| Formula | Functional | Remark | φ_Bn [eV] |
|---|---|---|---|
| NiSi(001) on Sc2Si2O7(110) | ML-r2SCAN+rVV10 with HSE06 band edges | this method failed a lab check | 1.40 |
| Sn(110) on Hg2GeSe4(001) | ML-r2SCAN+rVV10 with HSE06 band edges | this method failed a lab check | 0.01 |
| SrPd2(111) on SiO2(101) (P4_12_12) | ML-r2SCAN+rVV10 with HSE06 band edges | this method failed a lab check | 2.47 |
| PtTe(0001) on SnO2(101) | ML-r2SCAN+rVV10 with HSE06 band edges | this method failed a lab check | 0.06 |
| VTc(110) on hexagonal GaN(10-10) | ML-r2SCAN+rVV10 with HSE06 band edges | this method failed a lab check | 1.02 |
| P63/mmc Be(10-11) on P63mc CdS(10-10) | ML-r2SCAN+rVV10 with HSE06 band edges | this method failed a lab check | 0.20 |
| MnAs(10-11) on Sr2Si(100) | ML-r2SCAN+rVV10 with HSE06 band edges | this method failed a lab check | 0.33 |
| Pm-3m YB6(110) on Fm-3m Na2Se(111) | ML-r2SCAN+rVV10 with HSE06 band edges | this method failed a lab check | 0.54 |
| LaZn5(10-10) on BaO2(110) | ML-r2SCAN+rVV10 with HSE06 band edges | this method failed a lab check | 0.49 |
| SrPd5(11-21) on Sc2Si2O7(110) | ML-r2SCAN+rVV10 with HSE06 band edges | this method failed a lab check | 2.09 |
| CuAl(11-2) on ScAl3N4(010) [wurtzite (11-20)] | ML-r2SCAN+rVV10 with HSE06 band edges | this method failed a lab check | 2.19 |
| Ra(110) on SrTa4O11(11-20) | ML-r2SCAN+rVV10 with HSE06 band edges | this method failed a lab check | 0.52 |
| Au(100) on AgScS2(11-20) (P3m1) | ML-r2SCAN+rVV10 with HSE06 band edges | this method failed a lab check | 1.10 |
| SrPd5(10-10) on SrCN2(01-12) | ML-r2SCAN+rVV10 with HSE06 band edges | this method failed a lab check | 2.51 |
| NiB(010) on InSe(0001) (P6_3/mmc) | ML-r2SCAN+rVV10 with HSE06 band edges | this method failed a lab check | -0.07 |
| Mo2B(101) on Ag3PS4(010) | ML-r2SCAN+rVV10 with HSE06 band edges | this method failed a lab check | 1.39 |
| Ag(110) on PrBr3(10-10) | ML-r2SCAN+rVV10 with HSE06 band edges | this method failed a lab check; 4f levels left out | 0.71 |
| P63/mmc V2AlC(0001) on Pnma Mg2SiO4(100) | ML-r2SCAN+rVV10 with HSE06 band edges | this method failed a lab check | 1.98 |
| Ta2C(0001) on Bi2SiO5(100) | ML-r2SCAN+rVV10 with HSE06 band edges | this method failed a lab check | 1.38 |
| CoSi(110) on cubic HfO2(110) | ML-r2SCAN+rVV10 with HSE06 band edges | this method failed a lab check | 1.57 |
| Im-3m Ta(110) on R-3m LaCuO2(01-12) | ML-r2SCAN+rVV10 with HSE06 band edges | this method failed a lab check | 1.16 |
| Ti5Si3(10-10) on Ca2V2O7(001) | ML-r2SCAN+rVV10 with HSE06 band edges | this method failed a lab check | 0.58 |
| CoPt(001) on AgLaOS(102) | ML-r2SCAN+rVV10 with HSE06 band edges | this method failed a lab check | 0.77 |
| NbPd3(001) on Sr2Nb2O7(010) | ML-r2SCAN+rVV10 with HSE06 band edges | this method failed a lab check | -0.10 |
| Pm-3m NdCd(100) on I-42d CuInTe2(110) | ML-r2SCAN+rVV10 with HSE06 band edges | this method failed a lab check; 4f levels left out | 0.24 |
| IrO2(110) on CuAlSe2(110), coincidence cell 4 | ML-r2SCAN+rVV10 with HSE06 band edges | this method failed a lab check | 1.51 |
| MgAu(111) on SrSb2O6(10-11) | ML-r2SCAN+rVV10 with HSE06 band edges | this method failed a lab check | 0.46 |
| AuZn(110) on Ag3PSe4(110) | ML-r2SCAN+rVV10 with HSE06 band edges | this method failed a lab check | 0.55 |
| Ta2N(0001) on GaAs(100) | ML-r2SCAN+rVV10 with HSE06 band edges | this method failed a lab check | 0.98 |
| In(110) on Ca2Nb2O7(110) | ML-r2SCAN+rVV10 with HSE06 band edges | this method failed a lab check | 0.39 |
| Im-3m Na(110) on I-42d CuAlS2(101) | ML-r2SCAN+rVV10 with HSE06 band edges | this method failed a lab check | 1.13 |
| Ni3P(110) on La3TaO7(100) | ML-r2SCAN+rVV10 with HSE06 band edges | this method failed a lab check | 2.65 |